rhombohedral Ta6VMoW6 (space group R-3) / ML-DFT (r2SCAN) / electronic density of states N(E_F) with SO coupling: 0.7 per eV per atom